Task: estimate the ML-r²SCAN+rVV10 with HSE06 band edges result for the RbTmO2(10-14) [R-3m]/Si3N4(10-10) [P31c] interface (remark: 4f levels left out).
Answer: valence band offset (RbTmO2 relative to Si3N4) -0.78 eV

Task: estimate the ML-DFT-r2SCAN result for a neutral O vacancy in Ba3Y4O9 (space group Pna21) (O-rich).
Answer: defect formation energy 6.55 eV